Neural-network predictions for possibly hypothetical materials (not calculations).

Calculations on AgCu2H3Se2O10 (space group C2/m) with ML-r2SCAN meta-GGA yield a C13 of 42 GPa. Calculations on K4Na2Co6Pb3O18 (space group C2/m) with ML-r²SCAN + SOC yield a valence-band linear Rashba/Dresselhaus spin-splitting coefficient of 0.0000 eV Å.